# Approximate values from a learned model for possibly hypothetical materials (not first-principles results)

When ML GeSe/Co(10-10) is calculated with ML-r2SCAN+rVV10 with HSE06 band edges (remark: this method failed a lab check), the electron barrier height is 0.82 eV.
When monolayer MoSSe (S side down) on Ti3C2Cl2 is calculated with ML-r2SCAN+rVV10 with HSE06 band edges (remark: this method failed a lab check), the electron barrier height is 0.31 eV.
When ML PdS₂/RuAl(110) is calculated with ML-r2SCAN+rVV10 with HSE06 band edges (remark: this method failed a lab check), the electron barrier height is 0.83 eV.
When monolayer h-BN on Re(10-10) is calculated with ML-r2SCAN+rVV10 with HSE06 band edges (remark: this method failed a lab check), the electron barrier height is 2.43 eV.
When ML WSSe (Se side down)/Sn(100) is calculated with ML-r2SCAN+rVV10 with HSE06 band edges (remark: this method failed a lab check), the electron barrier height is 1.04 eV.
We ran ML-r2SCAN+rVV10 with HSE06 band edges on ML ZrS₃/In(101) (remark: this method failed a lab check) and found that its electron barrier height is 0.04 eV.
When ML GaSe/ZrC(100) is calculated with ML-r2SCAN+rVV10 with HSE06 band edges (remark: this method failed a lab check), the electron barrier height is 0.51 eV.
When ML ZrS₂/V(100) is calculated with ML-r2SCAN+rVV10 with HSE06 band edges (remark: this method failed a lab check), the electron barrier height is 0.78 eV.